- Al14Zn21Mo5 (Fm-3m): ML-r²SCAN absorption cross section per unit volume of a small sphere in water from 700 to 1350 nm 3.76 μm²/μm³
- Bi2CaFe4La (R-3m): ML-r²SCAN+rVV10 absorption cross section per unit volume of a small sphere in water from 700 to 1350 nm 6.07 μm²/μm³
- Al3La2Pd4Sc (P-4m2): ML-r²SCAN absorption cross section per unit volume of a small sphere in water from 700 to 1350 nm 5.77 μm²/μm³
- Nb2PdZn3 (P63/mmc): ML-r²SCAN absorption cross section per unit volume of a small sphere in water from 700 to 1350 nm 4.53 μm²/μm³
- Au2Ca8Ni (Amm2): ML-r²SCAN absorption cross section per unit volume of a small sphere in water from 700 to 1350 nm 5.99 μm²/μm³
- MoNbTa2Te8 (P-6m2): ML-r²SCAN absorption cross section per unit volume of a small sphere in water from 700 to 1350 nm 3.02 μm²/μm³
- NiSi5Y10 (Fmm2): ML-r²SCAN absorption cross section per unit volume of a small sphere in water from 700 to 1350 nm 5.97 μm²/μm³